Estimated by a model fitted to DFT

bixbyite Sc2O3, Hf_Sc-Ti_Sc complex by ML-estimated HSE06 -> binding energy (positive if they attract) (Hf_Sc(+1) + Ti_Sc(+1) → Hf_Sc–Ti_Sc(+2)) -0.15 eV
4H-SiC, complex of Se on the C sublattice and a single Cl atom replacing C at nearest-neighbour separation by ML-estimated HSE06 -> energy gain upon Cl_C(+1) + Se_C(+1) → Cl_C–Se_C(+2) 0.22 eV
bixbyite Y2O3, C_O-Zr_Y pair by ML-HSE06 -> pair binding energy at total charge -1 1.33 eV
zinc-blende ZnTe, nearest-neighbour configuration of Cl occupying one Te site and a single H interstitial by ML-predicted HSE06 -> binding energy (positive if they attract) (between neutral defects) 3.3 eV
θ-Al2O3, single N atom replacing O directly beside In substituting for Al by estimated HSE06 -> binding energy for In_Al(0) + N_O(+2) → In_Al–N_O(+2) -0.06 eV
α-quartz GeO2 (space group P3121), interstitial carbon beside a vacant germanium site by surrogate HSE06 -> defect-pair binding energy for v_Ge(0) + C_i(+2) → v_Ge–C_i(+2) 3.71 eV
monoclinic ZrO2, complex of the W_Zr substitutional defect and Al at a site normally held by Zr at nearest-neighbour separation by ML-estimated HSE06 -> binding energy of the +2 complex 0.36 eV
wurtzite GaN, Br_N-Mg_Ga pair by estimated HSE06 -> binding energy (positive if they attract) (between neutral defects) 3.87 eV